Machine-learning estimates, not calculations

Calculations on a Fe_Hf substitution next to a Sr atom occupying a Hf site in monoclinic HfO2 with surrogate HSE06 yield a binding energy (positive if they attract) (Fermi level at the conduction band's bottom) of -0.66 eV.